Calculated results with some random noise added

With approximate HSE06, we obtain for the Hf monovacancy with Zr occupying one Hf site as its nearest neighbour in monoclinic HfO2 (remark: the host may rearrange around Zr_Hf–v_Hf(0); the host may rearrange around Zr_Hf–v_Hf(-1)) a location of ε(0/-1) above the valence band edge of 2.01 eV.